formula, symmetry, theory, result
SnMoWO8, P4/mbm, ML-r²SCAN+U, net magnetization 0.000 μ_B/atom
Sn5Zn3, Cmmm, ML-DFT (r2SCAN), solar absorptivity of the opaque material 12.4 %
CaHfF6, Cmme, ML-DFT (r2SCAN), average sound speed v_avg 2.95 km s⁻¹
SbGa5Sn, P4/mmm, ML-DFT (r2SCAN), ε_2 at 1 eV excluding the intraband (Drude) term 79
BiInPt2Ba, I-4m2, ML-r²SCAN+rVV10, E 59 GPa
KErS2, R-3m, ML-r²SCAN+rVV10, electron mass m* in the basal (ab) plane 0.49 m0
RhCu2Al3, P-3m1, ML-DFT (r2SCAN), universal anisotropy index (5G_V/G_R + K_V/K_R − 6) 2.65
Rh4FeAu2Ge, P4/mmm, ML-DFT (r2SCAN), C13 185 GPa
LiAcAg3Ru9N4, Pm-3m, ML-DFT (r2SCAN), degree of spin polarization of the current 2 %
Ag4Ti3C2, P-3m1, ML-DFT (r2SCAN), average sound speed v_avg 3.12 km s⁻¹
Au4Pd4Sm, I4/mmm, ML-DFT (r2SCAN), reflectance at 650 nm 55.5 %
Cu4GaIn2Mg8Y5, P3, ML-DFT (r2SCAN), lowest plasmon excitation energy 12.2 eV